bismuth (Bi) in C2/m, single selenium impurity atom by ML-r²SCAN+rVV10 -> heat of solution with respect to the pure elemental solute -0.21 eV
TlFeRhF6 in P312 by ML-r2SCAN -> hole effective mass 23.6 m_0
La3Co2Cu2P3Ir8Rh12 in P-6m2 by ML-r2SCAN -> plasma energy ħω_p 2.83 eV
CaGeB4Te6O6 in P-1 by ML-r²SCAN+rVV10 -> hole effective mass 0.57 m_0
Ti2Mn3Ge in R-3m by ML-r2SCAN -> plasma energy ħω_p 2.54 eV
Sr3Mg2Bi4 in C2/m by ML-r²SCAN+rVV10 -> rigidity modulus 19.6 GPa
TlCaSeCl in R3m by ML-HSE06 -> predicted bandgap 3.08 eV
Cd3Ge3AsP3N2 in I212121, vacancy on the phosphorus sublattice by ML-HSE06 (remark: further charges may be stable) -> (+/0) CTL above the VBM 0.68 eV